Machine-learning estimates.

AlGaN$_2$(0001) covered by Gd was studied in ML-r2SCAN with HSE06 band edges (remark: this method failed a lab check; 4f levels left out), where its φ$_{Bn}$ equals 0.95 eV.
a film of crystalline AlMo on a-HfSiO$_4$ was studied in ML-r2SCAN (remark: a learned potential made the glass; this method failed a lab check), where its Φ$_m$,eff equals 4.09 eV.
Pt3Ga on amorphous HfSiO4 was studied in ML-r2SCAN (remark: a learned potential made the glass), where its unrelaxed work of adhesion equals 0.71 J/m^2.
the cubic YMg(100)/PbFCl-type LaSF(001) interface was studied in ML-r2SCAN+rVV10 with HSE06 band edges (remark: this method failed a lab check), where its φ$_{Bn}$ equals -0.37 eV.
Within ML-r2SCAN+rVV10, Fr3KCl4 (Cm) is found to have an electron effective mass m* of 0.39 m_e.
The (10$\bar{1}$) face of Al1 Sr3 Zn3 (C2/m, No. 12) was studied in ML-r2SCAN, where its work function φ equals 2.59 eV.
Within ML-r2SCAN, As2 Cu2 Sc1 (P4/nmm, No. 129) is found to have an unscreened plasma frequency of 4.46 eV.
Within ML-r2SCAN, the (211) face of Hf3 N1 Ta1 (Pm$\bar{3}$m, No. 221) is found to have a surface formation energy of 2.43 J/m^2.
Ag3 Cl7 Pt1 (Cm, No. 8) was studied in ML-HSE06, where its electronic dielectric constant equals 4.29.
Ca5TeAsI2N3 (Cmcm) (at 300 K) was studied in ML-r2SCAN, where its κ$_L$ (isotopically pure) equals 2.03 W/m·K.
Within ML-HSE06, CoTiS3 (Ama2) is found to have a predicted band-gap energy of 0.64 eV.
Within ML-r2SCAN+rVV10 with HSE06 band edges, orthorhombic ZnSiN$_2$(010) grown on cubic C(100) is found to have a valence band offset of ZnSiN$_2$ with respect to C of -1.90 eV.
Within an ML model of the study of a defect (r2SCAN, against HSE06's band edges), an yttrium substitutional on calcium in Ca1 Mg14 Ni1 O16 (Pmmm, No. 47) (remark: further charges may be stable) is found to have a formation energy of the defect with the Fermi level at mid-gap, under growth conditions that favour it of 0.84 eV.
BaTiO3/CaHf0.25Sn0.75O3 on PbSn0.5Ti0.5O3(001) was studied in an ML model of a dielectric-dependent hybrid + SOC (remark: this method failed a lab check), where its conduction band offset of CaHf$_{0.25}$Sn$_{0.75}$O$_3$ with respect to BaTiO$_3$ equals 1.40 eV.
Within ML-r2SCAN with HSE06 band edges, β-Ga$_2$O$_3$(100) covered by PdAs$_2$ (remark: this method failed a lab check) is found to have a φ$_{Bn}$ of 1.10 eV.
melt-quenched amorphous Si–Sb (86 at.% Si and 14 at.% Sb) was studied in ML-r2SCAN with HSE06's shift (remark: a learned potential made the glass; this method failed a lab check), where its predicted optical band gap E$_g$ from the Tauc plot equals 1.06 eV.